Rough figures, taken from calculations and perturbed at random.

The approximate r2SCAN+rVV10 with HSE06 band edges functional places the electron barrier from the lower sheet into the upper for 1L-Sb2Te3/1L-SbI3 at -0.11 eV.
Method: approximate r2SCAN+rVV10 with HSE06 band edges; property: electron barrier from the lower sheet into the upper; structure: 1L-BiOCl/1L-HfNBr; value: about -0.53 eV.
The electron barrier from the lower sheet into the upper for 1L-PtSSe/1L-ZrSeS, according to approximate r2SCAN+rVV10 with HSE06 band edges, is about 0.83 eV.
Q: What is the approximate r2SCAN+rVV10 with HSE06 band edges electron barrier from the lower sheet into the upper for 1L-WSi2N4/1L-BiI3? A: about 1.9 eV.
The approximate r2SCAN+rVV10 with HSE06 band edges result for the electron barrier from the lower sheet into the upper of 1L-WSSe/1L-PtSeTe is about 0.18 eV.
We consider PtSTe on MoS2, for which the approximate r2SCAN+rVV10 with HSE06 band edges electron barrier from the lower sheet into the upper is 0.33 eV.
According to approximate r2SCAN+rVV10 with HSE06 band edges, the electron barrier from the lower sheet into the upper for 1L-SbI3/1L-Bi2Te2S equals about 1.1 eV.
The short answer is that the approximate r2SCAN+rVV10 with HSE06 band edges electron barrier from the lower sheet into the upper for 1L-WTe2/1L-HfS2 (remark: unreliable, as it has next to no gap) is 1.0 eV.
Density functional theory with approximate r2SCAN+rVV10 with HSE06 band edges puts the electron barrier from the lower sheet into the upper for 1L-MoSTe/1L-WSeS at about 0.93 eV.
For reference, the approximate r2SCAN+rVV10 with HSE06 band edges electron barrier from the lower sheet into the upper for 1L-PdS2/1L-PtSeTe is 0.07 eV.
For 1L-ZrSeS/1L-PdSe2, the approximate r2SCAN+rVV10 with HSE06 band edges electron barrier from the lower sheet into the upper is -0.53 eV.
In the approximate r2SCAN+rVV10 with HSE06 band edges description of 1L-In2Se3-tet/1L-WTe2, the electron barrier from the lower sheet into the upper is about -0.41 eV.
